Machine-learning estimates, not calculations

- alpha-Al2O3 [R-3c], La-on-Al substitution with Mn at an interstitial site as its nearest neighbour: ML-estimated HSE06 (remark: shallow levels aren't counted) depth of the +4/+3 level below the CBM 7.64 eV
- monoclinic ZrO2, Si on the Zr site beside a Ni atom occupying a Zr site: ML-predicted HSE06 (remark: shallow levels aren't counted) ε(-3/-4) above the valence band maximum 5.18 eV
- o-HfO2 [Pca21], one S atom in place of a host O atom in the first coordination shell of substitutional Sc on the Hf site: ML-predicted HSE06 energy lowering upon pairing, S_O(+6) + Sc_Hf(+1) → S_O–Sc_Hf(+7) 2.03 eV
- α-quartz SiO2, Ca on Si's site next to interstitial K: ML-estimated HSE06 (remark: shallow levels aren't counted) energy of the 0/-1 transition above the valence band top 2.28 eV